All results below come from a machine-learned surrogate that estimates what the named method would give; none is a calculation or measurement. Some random noise has been added.

The estimated r²SCAN value of the dopant segregation energy (positive if the dopant prefers the semiconductor interior to every interface site) for a single carbon atom replacing Si at an interface site in the a-TiO2/Si(100) stack (remark: an idealized interface; a learned potential made the glass) is -0.9 eV.
Next is the Ti3Pt5 (relaxed from COD 1522192)/Si(110) heterointerface hosting one sulfur atom in place of a host Si atom (remark: an idealized interface), where estimated r²SCAN puts the segregation energy (best interface site versus semiconductor bulk, negative values favour pile-up) at -2.5 eV.
For a system consisting of the Cu(001)/Al2O3(0001) (corundum structure) boundary decorated with fluorine at an areal density of 6.0 nm^-2 (remark: not checked against measurements), the estimated r²SCAN work of adhesion (energy per area to part the interface into relaxed surfaces, leaving the impurity where the energy is lower) is 0.6 J m⁻².
For a monovacancy with two P substituted in its first shell in elemental silicon (Si) after capturing the Cr_i defect (remark: all defects neutral), estimated HSE gives the incremental interstitial binding energy as about 3.0 eV.
The entry for the Mg(0001)/Ti-ended Ti2AlN(0001) (211 MAX structure) junction incorporating carbon at a coverage of 0.92 ML (remark: not checked against measurements) records the estimated r²SCAN relaxed adhesion energy (work per area to split the interface, minimized over which surface keeps the impurity) as about 2.98 J m⁻².
System: the Al self-interstitial next to an As-site vacancy (Al$_{i}$–V$_{As}$) in aluminum arsenide; functional: estimated HSE; binding energy (positive if they attract) (between neutral defects): about 2.8 eV.
Note that the estimated HSE binding energy (positive if they attract) (between neutral defects) for the complex formed by a Mn interstitial defect and a Zr interstitial defect in corundum (Al2O3) is 0.2 eV.
In the case of a single arsenic atom replacing Si at the boundary between Si(110) and a film of WGe2 (remark: an idealized interface), the best-site segregation energy from estimated r²SCAN is -1.0 eV.
With exchange and correlation described by estimated r²SCAN, the segregation energy (dopant energy at the best interface site minus that inside the semiconductor) for the Sc3Si5 (AlB2 type with ordered vacancies)/Si(100) interface with tungsten at an interstitial site (remark: an idealized interface) is -2.0 eV.
[estimated HSE] The interstitial trapping energy (energy before capture minus energy after, neutral charge states throughout) for diamond-cubic germanium containing one titanium atom in an interstitial position attached to the vacancy-centred Al2V cluster is 2.37 eV.
Method: estimated HSE; property: Eb for neutral defects (positive if bound); structure: Hf in an interstitial position next to a substitutional As impurity at the O site in ceria (CeO₂) (Fm3̄m); value: 1.5 eV.
The estimated r²SCAN value of the solute segregation energy (energy with the dopant at its preferred interface site less that with it in the semiconductor) for beryllium on the Si sublattice at the interface of YC2 on Si(110) (remark: an idealized interface) is -2.13 eV.
As for substitutional indium complexed with substitutional palladium in Ge, the pair binding energy (positive if bound) for neutral pair from neutral constituents with estimated HSE comes out at about 0.8 eV.
Modelling antimony substituting for Si at the boundary between Si(100) and a film of a-Ta0.9Nb0.1O2.5 (remark: an idealized interface; a learned potential made the glass) with estimated r²SCAN, one finds that the segregation energy is -0.70 eV.
